Estimates, from a fitted model

The ML-estimated polycrystalline shear modulus of PrAgZnAs0.02P1.98 is generally given as 43 gigapascals.

Meanwhile, the ML-estimated shear modulus of SrYb2Al2O7 (strontium ytterbium aluminum oxide) is 72 gigapascals.

The ML-estimated shear modulus of Mg2Ge3Sb4Se14 (room temperature) is 23.6 gigapascals.